Estimates, from a fitted model

ML-estimated formation enthalpy [eV per atom]
Zn$_3$Bi$_2$ | -0.02
ZnH$_6$SeO$_7$ | -1.11
Rb2Al4S7 | -1.52
Tm$_{0.08}$Sc$_{0.92}$H$_2$ | -0.71
La$_3$SiS$_6$Cl | -2.09
Sc$_2$Cr | -0.03
Fe$_{1.02}$S$_{0.7}$Se$_{0.3}$ | -0.49
Pr$_2$TeSe$_2$ | -2.06